# Output of a DFT surrogate for possibly hypothetical materials (not calculations)

With ML-r2SCAN, we obtain for tetragonal Mg2InTaN4 in I-42m an effective mass (holes) of 1.6 m₀.

Calculations on C2/c Y2MoO6(010) grown on Im-3m Mo(110) with ML-r2SCAN+rVV10 (remark: this method failed a lab check) yield a work of separation (WoS) of 2.5 J m-2.

Calculations on GaSb/Zn0.5Cd0.5Se0.25Te0.75, pseudomorphic on GaSb(001) with ML-HSE06 + SOC (remark: this method failed a lab check) yield a ΔE_v (GaSb relative to Zn0.5Cd0.5Se0.25Te0.75) of 0.8 eV.

With ML-r2SCAN, we obtain for the Li_Se–Se_Li double antisite in triclinic Na3LiTi2Se6 in P1 (charge: 0) a site-exchange energy for two neighboring atoms of 2.4 eV.

Calculations on a-GeSiTeSe (atomic ratio Ge:Si:Te:Se = 49:9:25:17) with ML-r2SCAN+rVV10 (remark: a learned potential made the glass) yield a formation energy E_f of 0.0 eV/atom.

Calculations on InxAl1−xAs (x = 0.1875)/GaAs, pseudomorphic on InP(001) with ML-HSE06 + SOC (remark: this method failed a lab check) yield a ΔE_v (In0.1875Al0.8125As relative to GaAs) of -0.5 eV.

Calculations on the (221) surface of Sm3TlC in Pm-3m with ML-r2SCAN yield a work function Φ of 2.7 eV.

Calculations on a-CoSiB (atomic ratio Co:Si:B = 73:14:13) with ML-r2SCAN (remark: a learned potential made the glass) yield a formation energy E_f of 0.0 eV/atom.

Calculations on LaPt2 on H-terminated diamond(111) with ML-r2SCAN with HSE06 band edges (remark: this method failed a lab check) yield an n-SBH of 3.6 eV.

Calculations on a-GaTeSe (atomic ratio Ga:Te:Se = 14:43:43) with ML-r2SCAN+D3 (remark: a learned potential made the glass) yield an estimated electronic gap not counting tail states of 1.0 eV.

Calculations on monoclinic Fr2SrCaI6 in Cm with ML-r2SCAN+rVV10 yield a m_e* of 0.5 m₀.

With ML-r2SCAN+U+rVV10, we obtain for monoclinic GaV3O9 in C2/m a compression modulus of 91 GPa.

Calculations on orthorhombic CsPd2(PO4)2 in Fddd with ML-r2SCAN yield a compression modulus of 63 GPa.

Calculations on a-ZrO2 covered by AlIr with ML-r2SCAN (remark: a learned potential made the glass) yield an unrelaxed W_ad of 2.7 J m-2.

Calculations on the (112) surface of TmPtGe2 in Immm with ML-BEEF-vdW, on RPBE's structures yield an adsorption energy ΔE_Cl calculated with the BEEF-vdW functional of -1.7 eV.

With ML-r2SCAN, we obtain for the hexagonal Rh9C2N (10-12) surface in P6_3/mcm a r2SCAN E_ad(CO) of -2.4 eV.

With ML-r2SCAN, we obtain for the tetragonal Nb3Tc2 (113) surface in P4/mmm a surface energy σ of 3.1 J m-2.

With ML-r2SCAN+rVV10, we obtain for orthorhombic Be6BSbO4N4 in Pmn2_1 an estimated E_gap of 3.9 eV.

With ML-r2SCAN+rVV10, we obtain for orthorhombic CsLaGeO4 in P2_12_12_1 (remark: without LO-TO splitting) a top zone-centre optical mode of 791 cm⁻¹.

Calculations on double-layer CoW2N2S2 with ML-r2SCAN+rVV10 (remark: this method failed a lab check) yield a reversible work of separation per unit interface area of 0.37 J m-2.

With ML-r2SCAN+U and HSE06, we obtain for orthorhombic Mn15O16 in Cmmm an ε(0) of 16.

With ML-r2SCAN+rVV10 with HSE06 band edges, we obtain for Pb(001) bonded to PbO(001) an n-SBH of 0.9 eV.

With ML-r2SCAN, we obtain for the hexagonal Ti3Nb6CoSbPt3 (0001) surface in P6_3/mcm a work function Φ of 3.9 eV.

Calculations on a neutral Cu vacancy in LuAuCu in P-62m (Cu-rich) with ML-PBEsol yield an energy of formation of 0.7 eV.

Calculations on monoclinic MnVF4 in P2/m with ML-r2SCAN+U and HSE06 yield an ε(0) of 5.8.

With ML-r2SCAN, we obtain for a-SiO2 covered by Ta3Sc (remark: a learned potential made the glass; this method failed a lab check) an effective gate work function φ_m,eff of 3.6 eV.

Calculations on a Ni2Ga3 contact to Ge(111) with ML-r2SCAN yield an interfacial energy γ of 0.9 J m-2.

Calculations on a-SiSeS (atomic ratio Si:Se:S = 16:49:35) with ML-r2SCAN+rVV10 (remark: a learned potential made the glass) yield an elastic modulus of 11 GPa.

Calculations on monoclinic NaBiSiO5 in C2/c with ML-r2SCAN and HSE06 yield an electronic part of the relative permittivity (ε_el) of 3.6.

Calculations on Cl incorporated on the O sublattice in triclinic C8H10N4O4S in P-1 (at the allowed chemical potentials that minimize its formation energy) with ML-r2SCAN with HSE06 band edges (remark: further charges may be stable) yield a defect formation energy with E_F halfway between the VBM and CBM of 1.9 eV.

With ML-r2SCAN with HSE06 band edges, we obtain for LaZn on 6H-SiC(0001) (remark: this method failed a lab check) an n-SBH of 1.0 eV.

With ML-r2SCAN, we obtain for the monoclinic SnTeO4 (010) surface in P2_1/c (from the bulk band edges) an ionization potential of 6.9 eV.